- MnNa₂F₄ [P2₁/c]: ML-r²SCAN+U and HSE06 static dielectric constant 7.3
- Cs10SnTeP6 [P312]: ML-r²SCAN electronic permittivity by r2SCAN 5.06
- HfO₂(100) (polar orthorhombic hafnia structure)–Pd(111) interface: ML-r²SCAN+rVV10 (remark: this method failed a lab check) work of separation 1.34 J/m²
- Ga₈Sr₈O₁₉ [Cm]: ML-r²SCAN formation energy -2.52 eV/atom
- a-Nb₀.₆Si₀.₄O₁.₄N₀.₆ on top of Ge₇Sn: ML-r²SCAN with hybrid band edges (remark: a learned potential made the glass; this method failed a lab check) electron barrier 1.51 eV
- chalcopyrite copper aluminum ditelluride, magnesium-for-aluminum substitution: ML-r²SCAN+rVV10 with HSE06 band edges (remark: further charges may be stable) transition level above valence band (0/-1) 0.05 eV
- junction between Ba₀.₅Pb₀.₅Hf₀.₇₅Ge₀.₂₅O₃ and YInO₃ on a (001) CaHf₀.₅Sn₀.₅O₃ substrate: an ML model of a dielectric-dependent hybrid + spin-orbit coupling (remark: this method failed a lab check) hole barrier from the first layer into the second 0.24 eV
- SrMoO₄(001) (scheelite structure)–Al(001) interface: ML-r²SCAN+rVV10 (remark: this method failed a lab check) work of separation 0.75 J/m²
- Er2Lu2Zn3Ge3Au2 [Pnma]: ML-r²SCAN formation energy -0.76 eV/atom
- amorphous Ge28Ga4Si9Te49Se10: ML-r²SCAN+D3 (remark: a learned potential made the glass) estimated gap without tail states 1.11 eV
- amorphous As₃₄Ge₁₈Se₆Te₄₂: an ML model of a learned potential density 5.04 g/cm³
- P2/c YTaO4(001) on Immm CsS(101), fit 3: ML-r²SCAN+rVV10 with HSE06 band edges valence offset (film less substrate) -3.54 eV
- B₁₆BiAs₈P₇ [I4/mcm]: ML-r²SCAN shear modulus 130 GPa
- Pd₄Fe₂Sn [Immm]: ML-r²SCAN bulk modulus 159 GPa
- W₄Cu₃Cr₂O₁₅ [P1̄]: ML-HSE06 electronic permittivity 6.46
- MoTeO [R3]: ML-r²SCAN+D4 mean lattice thermal conductivity with one isotope of each element at 300 K by the Boltzmann equation in r2SCAN 16.8 W/(m K)
- monolayer WSi₂N₄ supported on In(101): ML-r²SCAN+rVV10 with HSE06 band edges (remark: this method failed a lab check) electron barrier 0.76 eV
- monolayer GeSe supported on Os(101̄0): ML-r²SCAN+rVV10 with HSE06 band edges (remark: this method failed a lab check) electron barrier 0.76 eV
- In in Pt at 600 K: ML-r²SCAN free energy of segregation to grain boundaries -0.18 eV
- V₄CaO₁₁ [Cmcm], (0 1 0) face: ML-r²SCAN ionization potential 8.83 eV
- MoSr₃O₆ [Fm3̄m]: ML-DD-r²SCANH with spin-orbit coupling estimated band gap 4.47 eV
- amorphous Sb₁₈Se₈₂: an ML model of a learned potential density 4.69 g/cm³
- amorphous SiO2/HfO2 with an oxide layer of 75% Ge and 25% Be: ML-r²SCAN (remark: a learned potential made the glass; this method failed a lab check; the HfO2 is largely crystalline) threshold shift 0.012 V
- ThO₂(111) (fluorite structure)–Ca(001) interface: ML-r²SCAN+rVV10 (remark: this method failed a lab check) work of separation 0.70 J/m²